Crystal; Symmetry; Case; Functional; Remark; Result
Cd(0001) coating on LaGaO3(010); -; -; ML-r2SCAN+rVV10; this method failed a lab check; work of separation 1.6 J/m^2
W2MoSe3S3(201) surface; Pbam; from the bulk band edges; ML-r2SCAN+rVV10; -; ionization potential 5.2 eV
HgNi(SCN)4; I-4; -; ML-HSE06; -; predicted band-gap energy 3.1 eV
PtSnO4; Cmmm; neutral missing oxygen atom, O-rich regime; ML-r2SCAN; -; formation energy E_f 3.0 eV